Estimated by a model fitted to DFT

formula	method	remark	work of separation [J/m^2]
cubic Ag(110)/orthorhombic YGe$_3$(001)	surrogate r2SCAN+rVV10	-	1.61
rhombohedral NiCl$_2$(0001)/tetragonal HfO$_2$(001)	surrogate r2SCAN+rVV10	-	0.26
cubic HfIr$_3$(111)/cubic CoSi$_2$(110)	surrogate r2SCAN+rVV10	-	4.67
orthorhombic MgGeN$_2$(010)/cubic ZnS(100)	surrogate r2SCAN+rVV10	-	1.71
orthorhombic SrNbO$_3$(010)/cubic TiCoSb(100)	surrogate r2SCAN+rVV10	this method failed a lab check: work of separation	2.21
tetragonal MnGa(001)/orthorhombic YAlO$_3$(001)	surrogate r2SCAN+rVV10	this method failed a lab check: work of separation	1.58
orthorhombic V$_2$C(010)/hexagonal TaB$_2$(10$\bar{1}$1)	surrogate r2SCAN+rVV10	-	4
I41md NbAs(101) on R-3 Ba2BiSbO6(10-11)	surrogate r2SCAN+rVV10	this method failed a lab check: work of separation	1.09
orthorhombic CuTe(001)/tetragonal RuO$_2$(110)	surrogate r2SCAN+rVV10	-	0.47
Pnma PtSi(101) on Fm-3m PbS(110)	surrogate r2SCAN+rVV10	this method failed a lab check: work of separation	1.1
I4/mcm Ta5Ge3(110) on P3121 BeF2(10-10)	surrogate r2SCAN+rVV10	this method failed a lab check: work of separation	1.06
cubic HoTl(111)/cubic BaO(100)	surrogate r2SCAN+rVV10	this method failed a lab check: work of separation	1.1